# Properties predicted by machine learning for materials that may not exist

formula; space group; functional; hole mass [m_e]
Ba₃Ge₂; P4₃2₁2; ML-DFT-r2SCAN; 1.95
CsKCuAs; P2₁/m; ML-r2SCAN+rVV10; 2.09
Sr₃Ti₅SnTePbO₁₇; P2/c; ML-DFT-r2SCAN; 5.1
Hg3S2F2; I213; ML-DFT-r2SCAN; 3.4